Machine-learning estimates, not calculations

crystal; symmetry; case; theory; remark; result
ZrSiO4; No. 141; Co–vacancy defect pair (Co_i–V_Zr); surrogate HSE06; shallow levels aren't counted; transition level above valence band (+1/0) 1.47 eV
zinc-blende InP; -; Fe–Mg defect pair (Fe_i–Mg_In); ML-estimated HSE06; shallow levels aren't counted; transition level above valence band (+1/0) 0.57 eV
rutile SnO2; -; Si–Ca defect pair (SiSn–CaSn); ML-predicted HSE06; shallow levels aren't counted; transition level above valence band (-1/-2) 1.64 eV
2H-AlN; -; Co–Zr defect pair (Co_i–Zr_Al); ML-predicted HSE06; shallow levels aren't counted; transition level above valence band (+2/+1) 3.6 eV
β-Si3N4; P63/m; B on Si's site next to Zr on Si's site; estimated HSE06; shallow levels aren't counted; transition level above valence band (-1/-2) 4.94 eV
alpha-Al2O3; No. 167; Si–Li defect pair (SiAl–LiAl); ML-estimated HSE06; shallow levels aren't counted; transition level above valence band (+2/+1) 0.41 eV
MgO; Fm-3m; Ga on Mg's site next to Nb on Mg's site; ML-predicted HSE06; shallow levels aren't counted; transition level above valence band (+1/0) 5.28 eV
baddeleyite (ZrO2); -; Zn–Se defect pair (ZnZr–SeO); surrogate HSE06; shallow levels aren't counted; transition level above valence band (+5/+4) 0.2 eV
zinc-blende GaP; No. 216; Sc–Ga defect pair (ScGa–GaP); ML-estimated HSE06; shallow levels aren't counted; transition level above valence band (+1/0) 0.42 eV
α-quartz SiO2; -; P–Ge defect pair (PSi–GeSi); ML-estimated HSE06; shallow levels aren't counted; transition level above valence band (+1/-1) 5.52 eV
rhombohedral LaAlO3; -; Si–Fe defect pair (SiLa–FeAl); estimated HSE06; shallow levels aren't counted; transition level above valence band (+2/+1) 0.83 eV
wurtzite GaN; -; O–Si defect pair (O_i–Si_Ga); ML-estimated HSE06; shallow levels aren't counted; transition level above valence band (+1/-1) 2.28 eV
ordered Hf0.5Zr0.5O2; No. 7; Sc–Sc defect pair (ScZr–ScHf), an ordered alloy; surrogate HSE06; shallow levels aren't counted; transition level above valence band (+2/+1) 0.43 eV
4H-SiC; -; N–Fe defect pair (N_i–Fe_i); ML-predicted HSE06; shallow levels aren't counted; transition level above valence band (+1/0) 1.74 eV
diamond cubic Si; Fd-3m; Y on Si's site next to interstitial O; ML-predicted HSE06; shallow levels aren't counted; transition level above valence band (0/-1) 0.77 eV
zinc-blende GaSb; F-43m; As on Ga's site next to Se on Sb's site; estimated HSE06; shallow levels aren't counted; transition level above valence band (+1/-1) 0.74 eV